Estimates for ideal, clean interfaces

P4/mmm CoPt(100) covered by I4_1md TaAs(101) | ML-predicted r2SCAN+rVV10 | work of separation W_sep 4.16 J/m²
Pm-3m PdCu3(100) on P-4m2 AlInP2(001) [zincblende (100)] | ML-predicted r2SCAN+rVV10 (remark: this method failed a lab check: work of separation) | work of separation W_sep 2.01 J/m²
P6_3/mcm Hf5Si3(0001) covered by P-3m1 NiTe2(0001) | ML-predicted r2SCAN+rVV10 | work of separation W_sep 2.58 J/m²
Pm-3m LaZn(100) on Pm-3n V3Ge(100) | ML-predicted r2SCAN+rVV10 | work of separation W_sep 2.95 J/m²
Im-3m W(100) on I-42d CuAlS2(101) | ML-predicted r2SCAN+rVV10 (remark: this method failed a lab check: work of separation) | work of separation W_sep 2.83 J/m²
I4/mmm Ca4Bi2O(001) covered by P6_3/mcm Zr5Ge3(10-10) | ML-predicted r2SCAN+rVV10 (remark: this method failed a lab check: work of separation) | work of separation W_sep 1.53 J/m²
Fd-3m Ge(111) covered by Pm-3m LuPd(110) | ML-predicted r2SCAN+rVV10 (remark: this method failed a lab check: work of separation) | work of separation W_sep 2.59 J/m²
P-6m2 GaSe(0001) covered by Pm-3m FeRh(110) | ML-predicted r2SCAN+rVV10 (remark: this method failed a lab check: work of separation) | work of separation W_sep 0.63 J/m²
Rh(001) deposited on rutile-structured SnO2(100) | ML-predicted r2SCAN+rVV10 (remark: this method failed a lab check: a work of adhesion's change between two substrates) | work of separation W_sep 2.1 J/m²
P4_2/mnm GeO2(101) covered by P-3m1 Mg3Sb2(10-11) | ML-predicted r2SCAN+rVV10 | work of separation W_sep 1.3 J/m²
Immm RbO(013) covered by P6_3/mmc Ta4AlC3(0001) | ML-predicted r2SCAN+rVV10 (remark: this method failed a lab check: work of separation) | work of separation W_sep 0.32 J/m²
Cmcm SrSn(111) covered by Fm-3m Au(111) | ML-predicted r2SCAN+rVV10 | work of separation W_sep 1.89 J/m²
P63/mmc Zn(0001) on P63/mcm Zr5Si3(10-10) | ML-predicted r2SCAN+rVV10 | work of separation W_sep 2.94 J/m²
Cmcm HfTe5(021) on P63/mmc WB2(0001) | ML-predicted r2SCAN+rVV10 | work of separation W_sep 2.31 J/m²
R-3m RbTmO2(0001) on Immm Sr2PdO3(001) | ML-predicted r2SCAN+rVV10 | work of separation W_sep 0.31 J/m²
P63/mcm Hf5Si3(0001) on P-6m2 WC(10-10) | ML-predicted r2SCAN+rVV10 | work of separation W_sep 3.84 J/m²
Fdd2 Ba3P4(110) on C2/m Ga4GeO8(001) | ML-predicted r2SCAN+rVV10 | work of separation W_sep 1.16 J/m²
Pbam Ti9Se2(010) covered by Fm-3m Au(111) | ML-predicted r2SCAN+rVV10 | work of separation W_sep 2.31 J/m²
Fm-3m Ir(111) on R-3m Bi(01-12) | ML-predicted r2SCAN+rVV10 | work of separation W_sep 2.68 J/m²
I4/mcm Hf2Si(211) covered by P6_3/mmc Nb4AlC3(0001) | ML-predicted r2SCAN+rVV10 | work of separation W_sep 4.21 J/m²
R-3c Ni3C(10-14) covered by P6_3/mmc Tm(10-11) | ML-predicted r2SCAN+rVV10 | work of separation W_sep 4.43 J/m²
P63/mmc Mg(10-11) on P63mc InN(11-20) | ML-predicted r2SCAN+rVV10 (remark: this method failed a lab check: work of separation) | work of separation W_sep 1.83 J/m²
La(111) deposited on CuAl2-structured Ni2B(112) | ML-predicted r2SCAN+rVV10 (remark: this method has passed no lab check, and failed one on pairs that react) | work of separation W_sep 3.6 J/m²
P2_1/m In6S7(001) covered by Cmcm HfGe2(010) | ML-predicted r2SCAN+rVV10 (remark: this method failed a lab check: work of separation) | work of separation W_sep 1.42 J/m²